Estimates for ideal, clean interfaces

## cubic LuPd (111) on top of cubic Ir (111)
estimated r2SCAN+rVV10 results
work of separation: 4.07 J/m²

## rhombohedral NaHoS₂ (101̄4) on top of orthorhombic CaTiO₃ (010)
estimated r2SCAN+rVV10 results
work of separation: 1.57 J/m²

## hexagonal HfB₂ (101̄1) on top of rhombohedral Bi₂Se₃ (0001)
estimated r2SCAN+rVV10 results
remark: this method failed a lab check: work of separation
work of separation: 1.14 J/m²

## tetragonal BaSrTi₂O₆ (110) [perovskite (100)] on top of monoclinic Ba₂ZnO₃ (001)
estimated r2SCAN+rVV10 results
work of separation: 1.88 J/m²

## cubic HfW₂ (100) on top of tetragonal Sr₄As₂O (001)
estimated r2SCAN+rVV10 results
remark: this method failed a lab check: work of separation
work of separation: 1.86 J/m²

## Fd-3m LiZn(100) on Pm-3m FeNi3(111)
estimated r2SCAN+rVV10 results
work of separation: 2.8 J/m²

## P4/mmm TiAl(101) on Fm-3m ScS(100)
estimated r2SCAN+rVV10 results
work of separation: 1.59 J/m²

## monoclinic CuAl (101̄) on top of hexagonal BaAgSb (101̄2)
estimated r2SCAN+rVV10 results
remark: this method failed a lab check: work of separation
work of separation: 1.51 J/m²

## hexagonal Ti₃Se₄ (112̄0) on top of monoclinic Nb₂Se (001)
estimated r2SCAN+rVV10 results
work of separation: 0.44 J/m²

## cubic ScSb (100) on top of monoclinic Ca₃V₂O₈ (100)
estimated r2SCAN+rVV10 results
remark: this method failed a lab check: work of separation
work of separation: 0.86 J/m²

## Fd-3m Ge(100) on Cmcm AgCuS(010)
estimated r2SCAN+rVV10 results
work of separation: 1.52 J/m²

## orthorhombic FeB (110) on top of hexagonal GdInO₃ (101̄0)
estimated r2SCAN+rVV10 results
remark: this method failed a lab check: work of separation
work of separation: 1.73 J/m²